Surrogate-model predictions

tetragonal ZnGeP2(101) deposited on orthorhombic MgB7(001); estimated r²SCAN+rVV10; work of interfacial separation 1.96 J m⁻²
tetragonal Ir3Si(001) deposited on orthorhombic Ni2Ge(001); estimated r²SCAN+rVV10; work of interfacial separation 4.57 J m⁻²